Estimates for ideal, clean interfaces

We ran ML-estimated r²SCAN+rVV10 on Fddd TiGe₂(010) with a Fm3̄m Co(111) overlayer and found that its interfacial work of separation is 3.33 J/m2. When Fm-3m BaF2(110) on I4/mmm Ba2ZnN2(001) is calculated with ML-estimated r²SCAN+rVV10, the interfacial work of separation is 0.81 J/m2.